# Neural-network predictions for possibly hypothetical materials (not simulated directly)

We ran an ML model of the study of adsorption in HSE06+D4 (starting from r2SCAN's structures) on the (10-12) surface of CaHgPb in P63/mmc and found that its adsorption energy of C by HSE06+D4 is 4.0 eV.